Crystal & Functional & Remark & n-SBH [eV] \\
\hline
YSb/AlGaN$_{2}$(10$\bar{1}$0) interface & ML-r2SCAN with HSE06 band edges & this method failed a lab check & 1.8 \\